Estimates, from a fitted model

# ML-estimated Debye temperature [kelvin]; ML-estimated modulus of compression [GPa]; ML-estimated volume per atom [Å³]
SeGaNi2 | 251 89 14.66
cerium chromium silicide CeCrSi3 | 370 104 16.92
intermetallic Hf5Zn4 | 267 116 18.55
LaLiSn | 264 48.6 26.7
MgAl2SiP4 | 477 86 20.5
intermetallic Li23Yb6 | 197 13.9 25.4
Bi2Ni3.5O0.04S1.96 | 188 83 17.21
Zr3Sb | 213 102 22.4
Co(BiS2)2 | 202 39.3 22.8
intermetallic Ti0.97Sc0.03 | 405 103 17.80
Ti0.1Hf0.9RuSn | 283 158 18.46
C3Ga4P4O16 | 366 38.6 14.31
NaCl0.8Br0.2 | 285 24.3 23.4
CeVP0.7Sb2.3 | 237 83 22.8
arsane (AsH3) | 185 5.8 14.81
hexagonal intermetallic LaRu4.37Pt0.63 (P6/mmm) | 263 180 17.08
intermetallic Y0.25In3Sn0.75 | 145 46.6 26.0
CaPd2B2C | 372 154 12.77
europium indium nickel phosphide Eu2In10Ni5P10 | 276 81 19.78
V9Si1.8Ge0.2 | 523 183 13.32
BaYb4 | 112 14.6 43.8
LuSi2Os3 | 323 235 15.28
V2TeS | 306 88 17.38
Co6Ta6C | 358 271 13.40